Approximate values from a learned model (not simulated directly)

MoLiSiO₄ (No. 62) was studied in ML-r2SCAN+U, where its stiffness coefficient c66 equals 59 GPa. Ir₁₂CoV₃ (No. 123) was studied in ML-r2SCAN, where its saturation magnetic polarisation Js equals 0.03 T. Na2CeN2 (P-3m1) was studied in ML-r2SCAN + spin-orbit coupling, where its valence-band spin-splitting constant equals 0.000 eV Å. BeLi₂Cl₄ (No. 62) was studied in ML-r2SCAN, where its frequency of the highest longitudinal optical (LO) mode at the Γ point equals 641 cm^-1.